cubic Hg2Ta2O7 in Fd-3m, No. 227 by ML-r2SCAN meta-GGA → binding energy of the electron polaron 88 meV